Machine-learning estimates, not calculations

{"formula": "zinc-blende BN", "case": "Mn on B's site next to a vacancy of N", "xc": "estimated HSE06", "fixed-charge binding energy for Mn_B(0) + v_N(+1) → Mn_B–v_N(+1) [eV]": 2.6}
{"formula": "bixbyite In2O3", "case": "nearest-neighbour configuration of In at an interstitial site and an interstitial O atom", "xc": "surrogate HSE06", "energy gain upon In_i(+3) + O_i(0) → In_i–O_i(+3) [eV]": 0.53}
{"formula": "α-quartz SiO2", "case": "Ga on Si's site next to Sn on Si's site", "xc": "ML-estimated HSE06", "neutral binding energy [eV]": 0.15}
{"formula": "zinc-blende AlAs", "case": "S substituting for As immediately neighbouring an extra H atom between lattice sites", "xc": "estimated HSE06", "binding energy (positive if they attract) (S_As(+1) + H_i(+1) → S_As–H_i(+2)) [eV]": -0.37}
{"formula": "monoclinic ZrO2", "case": "nearest-neighbour configuration of one As atom in place of a host Zr atom and Si occupying one Zr site", "xc": "ML-HSE06", "binding energy (positive if they attract) (As_Zr(+1) + Si_Zr(+1) → As_Zr–Si_Zr(+2)) [eV]": 0.54}
{"formula": "hexagonal GaN", "case": "Ge on Ga's site next to interstitial K", "xc": "ML-predicted HSE06", "binding energy (positive if they attract) (Ge_Ga(+1) + K_i(+1) + 2 e⁻ → Ge_Ga–K_i(0)) [eV]": -0.34}
{"formula": "monoclinic HfO2", "sg": "P21/c", "case": "As on O's site next to interstitial vanadium (V, which isn't a vacancy)", "xc": "ML-estimated DFT-HSE06", "E_bind (positive means attraction) for Fermi energy at mid-gap [eV]": 1.31}
{"formula": "wurtzite BeO", "sg": "P63mc", "case": "La_Be substitutional defect in the first coordination shell of the Hf_Be substitutional defect", "xc": "ML-predicted HSE06", "binding energy (positive if they attract) (Hf_Be(0) + La_Be(-1) → Hf_Be–La_Be(-1)) [eV]": 2.13}
{"formula": "wurtzite AlN", "sg": "P63mc", "case": "1NN complex of substitutional Y on the Al site with a single Sc atom replacing Al", "xc": "ML-predicted HSE06", "pair binding energy at total charge 0 [eV]": -0.06}
{"formula": "A-La2O3", "case": "Y_La substitutional defect adjacent to Ca at a site normally held by La", "xc": "surrogate HSE06", "binding energy of the +1 complex [eV]": 0.36}
{"formula": "alpha-quartz GeO2", "sg": "P3121", "case": "complex of a C_Ge substitution and Sn substituting for Ge", "xc": "ML-HSE06", "fixed-charge binding energy for C_Ge(0) + Sn_Ge(0) → C_Ge–Sn_Ge(0) [eV]": 0.3}
{"formula": "theta-Al2O3", "sg": "C2/m", "case": "Co atom at an interstitial site beside Mn at an Al site", "xc": "ML-estimated HSE06", "pair binding energy (Mn_Al(0) + Co_i(+1) → Mn_Al–Co_i(+1)) [eV]": 0.98}